At the ML-PBE0 level, RaLa2O4 (space group Cmcm) shows a predicted bandgap energy of 4.89 eV. According to ML-GW (G₀W₀@r2SCAN), Ba4 Ca2 O12 Pt3 Zn3 (space group C2, No. 5) has a predicted bandgap energy of 3.28 eV. According to ML-DFT-HSE06, F6 Hg1 Pb1 Sr1 (space group P3̄1c, No. 163) has a predicted bandgap energy of 4.20 eV. According to ML-DFT-HSE06, Sc3 Se2 Si1 (space group C2/c, No. 15) has a predicted bandgap energy of 0.00 eV. According to ML-DFT-HSE06, As10 Hg1 Si5 Zn4 (space group I4̄, No. 82) has a predicted bandgap energy of 1.74 eV. According to ML-DFT-HSE06, Cs1 Hf6 N9 Sr1 (space group C2, No. 5) has a predicted bandgap energy of 2.42 eV. According to ML-GW (G₀W₀@HSE06), Rb1 S2 Tl1 (space group P6̄2m, No. 189) has a predicted bandgap energy of 2.24 eV. According to ML-DFT-HSE06, SmPtGeBr7 (space group Cmcm) (remark: 4f levels left out) has a predicted bandgap energy of 1.87 eV. At the ML-DFT-HSE06 level, F7 K2 Ta1 (space group Pnma, No. 62) shows a predicted bandgap energy of 7.95 eV. At the ML-DFT-HSE06 level, La4Ca3TaO12 (space group P-1) shows a predicted bandgap energy of 0.04 eV. According to ML-DD-RSH-CAM with spin-orbit coupling, In1 Li1 Mg2 N2 P2 Sr2 (space group P1̄, No. 2) has a predicted bandgap energy of 2.38 eV. At the ML-DFT-HSE06 level, KNaCaSiO4 (space group P21) shows a predicted bandgap energy of 5.53 eV. According to ML-DFT-HSE06, B20 Co1 H20 N4 O10 Pt2 (space group P1̄, No. 2) has a predicted bandgap energy of 2.95 eV. According to ML-DFT-HSE06, Ca4 N12 O1 Sb6 (space group I4̄3m, No. 217) has a predicted bandgap energy of 2.54 eV. At the ML-DFT-HSE06 level, As2 Ba2 Cs1 Fr1 (space group P4mm, No. 99) shows a predicted bandgap energy of 1.16 eV. At the ML-DFT-HSE06 level, Cs1 La4 S5 Tl1 (space group Pm, No. 6) shows a predicted bandgap energy of 0.00 eV. At the ML-DD-r2SCANH with spin-orbit coupling level, O4 Sc2 Sr1 (space group Pnma, No. 62) shows a predicted bandgap energy of 6.30 eV. At the ML-DFT-HSE06 level, Al2 Ga4 O9 (space group P3̄c1, No. 165) shows a predicted bandgap energy of 5.61 eV. At the ML-DD-RSH-CAM with spin-orbit coupling level, As3 Ge2 Na1 (space group Cmc2₁, No. 36) shows a predicted bandgap energy of 1.15 eV. According to ML-DFT-HSE06, Ag1 K1 Pu1 S1 Se2 (space group Fmmm, No. 69) has a predicted bandgap energy of 0.52 eV. At the ML-DFT-HSE06 level, As4 Ca1 Si2 Zn1 (space group I4̄, No. 82) shows a predicted bandgap energy of 1.30 eV. At the ML-DD-RSH-CAM with spin-orbit coupling level, CaZrTeO6 (space group P312) shows a predicted bandgap energy of 6.40 eV. According to ML-DFT-HSE06, F12 P4 Zn1 (space group P6₃/m, No. 176) has a predicted bandgap energy of 6.01 eV. At the ML-DFT-HSE06 level, Ir1 Ta1 W2 (space group Fm3̄m, No. 225) shows a predicted bandgap energy of 0.00 eV. At the ML-DFT-HSE06 level, Co1 Cu1 Mg1 Si1 (space group F4̄3m, No. 216) shows a predicted bandgap energy of 0.00 eV. According to ML-DFT-HSE06, Ge4 Rh2 S6 Sn1 (space group P3̄, No. 147) has a predicted bandgap energy of 0.65 eV. According to ML-DFT-HSE06, N7 P3 Sc2 (space group P4̄2₁m, No. 113) has a predicted bandgap energy of 3.95 eV. At the ML-DFT-HSE06 level, F4 Mg1 Pb1 (space group Cmc2₁, No. 36) shows a predicted bandgap energy of 6.37 eV. At the ML model of an optimally tuned hybrid with spin-orbit coupling level, YSc3O6 (space group Ia-3) shows a predicted bandgap energy of 6.28 eV. At the ML-DD-r2SCANH with spin-orbit coupling level, RbTlPdI4 (space group Pmmm) shows a predicted bandgap energy of 2.15 eV. At the ML-DFT-HSE06 level, ScZrNbO6 (space group Pnc2) shows a predicted bandgap energy of 5.08 eV. At the ML-DD-RSH-CAM with spin-orbit coupling level, La2GaBiO6 (space group P-421m) shows a predicted bandgap energy of 3.48 eV.